Machine-learning estimates, not calculations

ML-estimated r2SCAN+rVV10 run on hexagonal C(0001)/orthorhombic ScGe(010) finished: work of separation = 0.53 J/m2
ML-estimated r2SCAN+rVV10 run on monoclinic MoO₂(010)/trigonal SrMg₂Sb₂(0001) (remark: this method failed a lab check: work of separation) finished: work of separation = 1.12 J/m2
ML-estimated r2SCAN+rVV10 run on Sb(0001) coating on V-ended 211 MAX-type V₂AlC(0001) (remark: this method has passed no lab check, and failed one on pairs that react) finished: work of separation = 2.22 J/m2
ML-estimated r2SCAN+rVV10 run on tetragonal Mn₂Au(110)/B1 CdO(100) (remark: this method failed a lab check: work of separation) finished: work of separation = 1.63 J/m2
ML-estimated r2SCAN+rVV10 run on tetragonal CuAu(001)/orthorhombic Rb₂Se₃(010) (remark: this method failed a lab check: work of separation) finished: work of separation = 1.28 J/m2
ML-estimated r2SCAN+rVV10 run on P42/mnm RuO2(100) on Pm-3m MgAg(111) finished: work of separation = 2.55 J/m2
ML-estimated r2SCAN+rVV10 run on P42/mnm TaO2(100) on P42/mmc PtS(101) (remark: this method failed a lab check: work of separation) finished: work of separation = 0.9 J/m2
ML-estimated r2SCAN+rVV10 run on I41/amd Sn(101) on Pnma Nb2C(100) finished: work of separation = 2.96 J/m2
ML-estimated r2SCAN+rVV10 run on orthorhombic CrB(021)/orthorhombic MoP₂(021) finished: work of separation = 4.05 J/m2
ML-estimated r2SCAN+rVV10 run on hexagonal Cd(0001)/MgCu2-type YNi₂(100) finished: work of separation = 2.17 J/m2
ML-estimated r2SCAN+rVV10 run on orthorhombic Na₂PtO₂(001)/orthorhombic LaAsTe(001) finished: work of separation = 0.54 J/m2
ML-estimated r2SCAN+rVV10 run on orthorhombic PtSi(101)/tetragonal YSi₂(103) finished: work of separation = 2.24 J/m2
ML-estimated r2SCAN+rVV10 run on hexagonal MoS₂(0001)/rhombohedral NdAlO₃(011̄2) finished: work of separation = 0.59 J/m2
ML-estimated r2SCAN+rVV10 run on trigonal Ag₂F(011̄1)/rhombohedral Y₂C(0001) finished: work of separation = 3.88 J/m2
ML-estimated r2SCAN+rVV10 run on orthorhombic BiTaO₄(010)/hexagonal perovskite Ba₅Ta₄O₁₅(0001) finished: work of separation = 1.07 J/m2
ML-estimated r2SCAN+rVV10 run on cubic YPd₃(111)/rhombohedral Ti₅Al₂C₃(0001) finished: work of separation = 3.91 J/m2
ML-estimated r2SCAN+rVV10 run on TiAl3-type NbGa₃(101)/orthorhombic ScGe(001) finished: work of separation = 2.2 J/m2
ML-estimated r2SCAN+rVV10 run on cubic ScN(100)/orthorhombic CaCl₂(010) finished: work of separation = 0.33 J/m2
ML-estimated r2SCAN+rVV10 run on cubic LuNiSb(110)/rhombohedral CsICl₂(101̄1) finished: work of separation = 2.07 J/m2
ML-estimated r2SCAN+rVV10 run on orthorhombic GeAsSe(001)/tetragonal Rb₂CaH₄(001) finished: work of separation = 0.23 J/m2
ML-estimated r2SCAN+rVV10 run on tetragonal TaO₂(100)/cubic RbI(110) (remark: this method failed a lab check: work of separation) finished: work of separation = 0.47 J/m2
ML-estimated r2SCAN+rVV10 run on hexagonal V₂AlC(0001)/orthorhombic Ba₂ZnBi₂(010) (remark: this method failed a lab check: work of separation) finished: work of separation = 1.81 J/m2
ML-estimated r2SCAN+rVV10 run on face-centered cubic Au(100)/tetragonal Cu₂ZnGeSe₄(001) (remark: this method failed a lab check: work of separation) finished: work of separation = 1.08 J/m2
ML-estimated r2SCAN+rVV10 run on Pnnm PtO2(110) on Cc Ga2Se3(010) finished: work of separation = 1.29 J/m2